# Output of a DFT surrogate

Within an ML model of a dielectric-dependent hybrid + SOC, SrZr0.75Sn0.25O3/KTaO3 on LaScO3(001) (remark: this method failed a lab check) is found to have a conduction band step from SrZr0.75Sn0.25O3 to KTaO3 of -2.21 eV.

Sc6AsP2S3 [C2/m] was studied in ML-DFT-r2SCAN, where its plasma frequency ω_p equals 4.34 eV.

The (01-15) surface of Cu2Mo2In [R-3m, no. 166] was studied in ML-RPBE, where its DFT (RPBE) adsorption energy for O* equals -0.77 eV.

Mn2FeS5 [Cmcm, no. 63] was studied in ML-r2SCAN+U, where its compression modulus equals 37.8 GPa.